The numbers that follow are not calculations or measurements: all are machine-learned estimates of what the specified method would give. Some random noise has been added.

If you need the impurity-modified work of separation for the Mg(0001)/Ti-ended Ti2AlN(0001) (211 MAX structure) interface with 0.17 ML of B (remark: this method has passed no lab check, and failed one on pairs that react), estimated r2SCAN+rVV10 gives 2.82 J/m².
System: Pt(111) deposited over 10.2 B atoms per square nanometre on corundum-type Al2O3(0001) (remark: not checked against measurements); functional: estimated r2SCAN; work of separation after relaxation: 1.2 J/m2.
Density functional theory with estimated r2SCAN puts the work of separation after relaxation for tugarinovite-type MoO2(010) coated with Ru(0001), with 2.5e14 Al atoms per square centimetre at the boundary (remark: not checked against measurements) at 1.8 J/m2.
Question: For the K(110)-on-B-ended Ta2B(001) (CuAl2 structure) interface carrying 10.5 atoms/nm² of Ti (remark: not checked against measurements), what is the impurity-modified work of separation in estimated r2SCAN? Answer: 0.81 J/m².
Next is an extra vanadium atom between lattice sites held at a complex of one vacancy and one N on adjoining lattice sites in germanium, where estimated HSE06 puts the capture energy (drop in energy on adding one neutral interstitial to the neutral cluster) at about 4.4 eV.
Using estimated HSE06, we find that the binding energy (energy released when two neutral defects form a neutral pair) for a complex of Ti at a site normally held by Sn and Ru substituting for Sn at nearest-neighbour separation in SnO2 is -0.19 eV.
